All results below come from a machine-learned surrogate that estimates what the named method would give; none is a calculation or measurement. Some random noise has been added.

The work of separation (relaxed, with the impurity staying on whichever surface gives the lower energy) obtained with ML-estimated r2SCAN+rVV10 for the In(101)/MoSi-ended A15-type Mo3Si(001) interface after the addition of Cr at a coverage of 1.33 ML (remark: this method has passed no lab check, and failed one on pairs that react) is 3.3 J/m2.
With the ML-estimated r2SCAN functional, the separation energy per unit area (after relaxation, impurity kept on the side that minimizes the energy) for the Rh(111)/TiO2(101) (rutile structure) interface with S at an areal density of 7.0 nm^-2 (remark: not checked against measurements) works out to 0.0 J/m2.
ML-estimated r2SCAN | a layer of Pd(111) on a substrate of Hf-ended SrHfO3(101) (orthorhombic perovskite structure) with F at 14.3 atoms per nm² sandwiched between them (remark: not checked against measurements) | work of separation (relaxed, with the impurity staying on whichever surface gives the lower energy) | 1.5 J/m²
Our ML-estimated r2SCAN+rVV10 estimate of the relaxed interfacial work of separation for Au(001) on C-ended WC(0001) (tungsten carbide structure) with 6.8 H atoms per square nanometre where the two meet (remark: this method has passed no lab check, and failed one on pairs that react) is 1.47 J/m².
With the ML-estimated r2SCAN+rVV10 functional, the work of separation for an interface holding O at a dose of 1.3e15 cm^-2 between Zn(0001) and corundum-type Al2O3(0001) (remark: this method failed a lab check: a work of adhesion's change between two substrates) works out to 1.14 J/m².
Modelling the In(101)/orthorhombic perovskite-type YAlO3(100) interface after the addition of 9.6 atoms of Al per square nanometre (remark: not checked against measurements) with ML-estimated r2SCAN, one finds that the relaxed work of separation is about 0.9 J/m2.
For the Pd(001)/Sr-ended SrHfO3(101) (orthorhombic perovskite structure) interface after the addition of 3.0 atoms of C per square nanometre (remark: this method failed a lab check: a work of adhesion's change between two substrates), the relaxed separation energy per unit area expected from ML-estimated r2SCAN+rVV10 is 1.2 J/m².
System: V(110) deposited over 10.7 atoms of P per square nanometre on LiTaO3(10-10) (lithium niobate structure) (remark: this method failed a lab check: a work of adhesion's change between two substrates); functional: ML-estimated r2SCAN+rVV10; relaxed film-substrate work of separation: 0.39 J/m².
We consider O-ended PtCoO2(0001) (delafossite structure) covered first with a sheet density of 3.7e14 F atoms per cm² and then with Au(001) (remark: this method has passed no lab check, and failed one on pairs that react), for which the ML-estimated r2SCAN+rVV10 impurity-modified work of separation is 1.3 J/m².
